{"compound": "amorphous Al0.9La0.1O1.5/Si interface", "method": "ML-r²SCAN with hybrid band edges", "remark": "a learned potential made the glass; this method failed a lab check", "conduction-edge offset (Al0.9La0.1O1.5 relative to Si) [eV]": 1.74}
{"compound": "amorphous Zr0.6Lu0.4O1.8/Ga2AsSb interface", "method": "ML-r²SCAN with hybrid band edges", "remark": "a learned potential made the glass; this method failed a lab check", "conduction-edge offset (Zr0.6Lu0.4O1.8 relative to Ga2AsSb) [eV]": 2.28}
{"compound": "amorphous La1O1.29N0.14 on monolayer WSe2", "method": "ML-r²SCAN with hybrid band edges", "remark": "a learned potential made the glass; this method failed a lab check", "conduction-edge offset (La1O1.29N0.14 relative to WSe2) [eV]": 2.63}
{"compound": "amorphous Nb0.6Sc0.4O1.8N0.2/GaN interface", "method": "ML-r²SCAN with hybrid band edges", "remark": "a learned potential made the glass; this method failed a lab check", "conduction-edge offset (Nb0.6Sc0.4O1.8N0.2 relative to GaN) [eV]": 0.80}
{"compound": "amorphous Nb0.6Zr0.4O2.3/GaN interface", "method": "ML-r²SCAN with hybrid band edges", "remark": "a learned potential made the glass; this method failed a lab check", "conduction-edge offset (Nb0.6Zr0.4O2.3 relative to GaN) [eV]": 0.90}
{"compound": "amorphous Sn0.1Ti0.9O2/GaSb interface", "method": "ML-r²SCAN with hybrid band edges", "remark": "a learned potential made the glass; this method failed a lab check", "conduction-edge offset (Ti0.9Sn0.1O2 relative to GaSb) [eV]": 0.77}
{"compound": "amorphous ErNbO4/4H-SiC interface", "method": "ML-r²SCAN with hybrid band edges", "remark": "a learned potential made the glass; this method failed a lab check; 4f levels left out", "conduction-edge offset (ErNbO4 relative to 4H-SiC) [eV]": -0.24}
{"compound": "amorphous Sc0.8Zr0.2O1.6/Si interface", "method": "ML-r²SCAN with hybrid band edges", "remark": "a learned potential made the glass; this method failed a lab check", "conduction-edge offset (Sc0.8Zr0.2O1.6 relative to Si) [eV]": 1.47}
{"compound": "amorphous In2O3/Si interface", "method": "ML-r²SCAN with hybrid band edges", "remark": "a learned potential made the glass; this method failed a lab check", "conduction-edge offset (In2O3 relative to Si) [eV]": -1.58}
{"compound": "amorphous Hf0.9Al0.1O1.95/Ge7Sn interface", "method": "ML-r²SCAN with hybrid band edges", "remark": "a learned potential made the glass; this method failed a lab check", "conduction-edge offset (Hf0.9Al0.1O1.95 relative to Ge7Sn) [eV]": 3.13}
{"compound": "amorphous Sr0.7La0.3O1.15/GaN interface", "method": "ML-r²SCAN with hybrid band edges", "remark": "a learned potential made the glass; this method failed a lab check", "conduction-edge offset (Sr0.7La0.3O1.15 relative to GaN) [eV]": 1.19}
{"compound": "amorphous Ga0.6Ta0.4O1.38N0.35/4H-SiC interface", "method": "ML-r²SCAN with hybrid band edges", "remark": "a learned potential made the glass; this method failed a lab check", "conduction-edge offset (Ga0.6Ta0.4O1.38N0.35 relative to 4H-SiC) [eV]": 0.03}
{"compound": "amorphous TmPO4/Si3Ge interface", "method": "ML-r²SCAN with hybrid band edges", "remark": "a learned potential made the glass; this method failed a lab check; 4f levels left out", "conduction-edge offset (TmPO4 relative to Si3Ge) [eV]": 3.22}
{"compound": "amorphous Pr0.9Hf0.1O1.55/monolayer WSe2 interface", "method": "ML-r²SCAN with hybrid band edges", "remark": "a learned potential made the glass; this method failed a lab check; 4f levels left out", "conduction-edge offset (Pr0.9Hf0.1O1.55 relative to WSe2) [eV]": 2.89}
{"compound": "amorphous Tm0.9Be0.1O1.45/monolayer MoTe2 interface", "method": "ML-r²SCAN with hybrid band edges", "remark": "a learned potential made the glass; this method failed a lab check; 4f levels left out", "conduction-edge offset (Tm0.9Be0.1O1.45 relative to MoTe2) [eV]": 2.74}
{"compound": "amorphous Sc0.7Ge0.3O1.65 on monolayer MoS2", "method": "ML-r²SCAN with hybrid band edges", "remark": "a learned potential made the glass; this method failed a lab check", "conduction-edge offset (Sc0.7Ge0.3O1.65 relative to MoS2) [eV]": 2.18}